Estimated by a model fitted to DFT

gallia (Ga2O3) (C2/m), diffusion of interstitial aluminum, β-phase, q = +1 | estimated r²SCAN | migration barrier: 1.16 eV